Rough figures, taken from calculations and perturbed at random

With approximate HSE06, we obtain for a complex of the F_O substitutional defect and substitutional Sc on the Hf site at nearest-neighbour separation in monoclinic HfO2 a binding energy (positive if they attract) (F_O(+1) + Sc_Hf(-1) → F_O–Sc_Hf(0)) of 0.76 eV.